A fitted model's guesses for possibly hypothetical materials (not first-principles results)

Task: estimate the ML-DFT-r2SCAN result for NiN2Sn4 [C2/m].
Answer: formation energy per atom 0.0 eV per atom